# Machine-learning estimates

Compound	Method	Barrier height for holes going from the film to the substrate [eV]
magnesium oxide (100)/silver aluminum selenide (101) junction	ML-r2SCAN+rVV10 with HSE06 band edges	-1.72
lead selenide (110)/zinc silicate (11-20) junction	ML-r2SCAN+rVV10 with HSE06 band edges	2.99
P4/nmm AgLaOS(001) on Fd-3m Ca2Ta2O7(110), fit 2	ML-r2SCAN+rVV10 with HSE06 band edges	1.00
rhombohedral barium titanate (11-20)/KLaO₂ (10-14) junction, lattice match 2	ML-r2SCAN+rVV10 with HSE06 band edges	-1.28